Crystal	Space group	System	Method	Remark	Result
monoclinic Si6Ga3C2N	C2/m	-	ML-r²SCAN	-	elastic constant C12 61 GPa
Rb3IrF7	Cm	-	ML-r²SCAN	-	net spin moment 0.082 μB/atom
BaIn2O4	P21/m	Sn on In's site, in the growth that favours it most	ML-r2SCAN with HSE06 band edges	further charges may be stable	E_form at the VBM (q = +1) -2.55 eV
Y2MnInS5	Cmc21	-	ML-r²SCAN	-	E_coh 4.80 eV per atom
rhombohedral NaLaSe2	R-3m	-	ML-r2SCAN+rVV10	-	c-axis hole mass mh,c 1.13 m_e
K4OCl2	I4/mmm	-	ML-r2SCAN+rVV10 and r2SCAN	-	combined IR intensity of all vibrational modes 1247 km/mol
trigonal AsI	P-3m1	-	ML-r2SCAN+rVV10	-	vibrational free energy at 298 K -63 meV atom⁻¹
trigonal BeHgGe2S6	P3	at a temperature of 300 K	ML-r2SCAN+rVV10	-	median speed of heat-carrying phonons 1.91 km s⁻¹